SnGe₂S₅ (space group P3̄m1) by ML-r2SCAN+rVV10 shifted to the HSE06 gap => α_dir(589 nm) 2.6 per μm
Sc₉Sn₂Pt₁₀N₃ (space group P1̄) by ML-r2SCAN meta-GGA => interband ε_2 averaged over 800–2500 nm 34.5
Pb17SbGe6O36 (space group Cm) by ML-r2SCAN+rVV10 => calculated density 8.18 g cm⁻³
La₂Al₅PS₉ (space group Pmm2) by ML-r2SCAN shifted to the HSE06 gap => birefringence value (Δn) at λ = 589 nm 0.044
LaAl₄C₄ (space group P2/m) by ML-r2SCAN meta-GGA => magnetic moment per atom 0.000 μB/atom
Ho2Te5O13 (space group P-1) by ML-r2SCAN+rVV10 shifted to the HSE06 gap => direct absorption edge (α = 1 μm⁻¹) 4.36 eV
InCrI₃ (space group Immm) by ML-r2SCAN+U+rVV10 => Young's modulus 22.8 GPa
BaCl2F8 (space group I422) by ML-r2SCAN meta-GGA => cohesive energy (E_coh) 2.68 eV per atom
Al₂ZnFe₂Pd (space group P3₁21) by ML-r2SCAN meta-GGA => elastic tensor component C13 78 GPa
Au₃As₂ (space group Fdd2) by ML-r2SCAN meta-GGA => interband part of Im ε(ω) at a photon energy of 0.5 eV 49
Hf₂ZrSc₂TiIr₂ (space group P3m1) by ML-r2SCAN meta-GGA => magnetic moment per atom 0.001 μB/atom
LaAg₅Sn (space group P4/mmm) by ML-r2SCAN meta-GGA => real dielectric function ε_1(633 nm) -7.7